Estimated by a model fitted to DFT

{"formula": "3C-SiC", "sg": "F-43m", "case": "substitutional N on the C sublattice next to an O_i interstitial", "xc": "ML-predicted HSE06", "binding energy (positive if they attract) (N_C(+1) + O_i(0) → N_C–O_i(+1)) [eV]": 0.3}
{"formula": "quartz-type GeO2", "case": "complex of Cu occupying one Ge site and Si occupying one Ge site at nearest-neighbour separation", "xc": "estimated HSE06", "complex binding energy, Cu_Ge(0) + Si_Ge(0) → Cu_Ge–Si_Ge(0) [eV]": 0.41}